Estimated by a model fitted to DFT

Fm-3m VN(100) on Fm-3m AgBr(100) / ML-predicted r2SCAN+rVV10 (remark: this method failed a lab check: work of separation) / work of interfacial separation 0.83 J m⁻²
Fm-3m Co2MnGa(110) on P4/nmm CaHCl(001) / ML-predicted r2SCAN+rVV10 (remark: this method failed a lab check: work of separation) / work of interfacial separation 0.41 J m⁻²
CaTiO<sub>3</sub>(001) with a CoPt(100) overlayer / ML-predicted r2SCAN+rVV10 (remark: this method failed a lab check: work of separation) / work of interfacial separation 1.65 J m⁻²
Fm-3m CaF2(110) on Fm-3m Xe(110) / ML-predicted r2SCAN+rVV10 / work of interfacial separation 0.13 J m⁻²
NaCl(110) with a Nb<sub>4</sub>AlC<sub>3</sub>(0001) overlayer / ML-predicted r2SCAN+rVV10 (remark: this method failed a lab check: work of separation) / work of interfacial separation 0.62 J m⁻²
CsCl(100) with a V<sub>2</sub>AlC(0001) overlayer / ML-predicted r2SCAN+rVV10 (remark: this method failed a lab check: work of separation) / work of interfacial separation 0.93 J m⁻²
InVO<sub>4</sub>(001) with a Pt<sub>2</sub>Si(112) overlayer / ML-predicted r2SCAN+rVV10 (remark: this method failed a lab check: work of separation) / work of interfacial separation 1.93 J m⁻²
MoSe<sub>2</sub>(0001) with a VB(001) overlayer / ML-predicted r2SCAN+rVV10 (remark: this method failed a lab check: work of separation) / work of interfacial separation 1.02 J m⁻²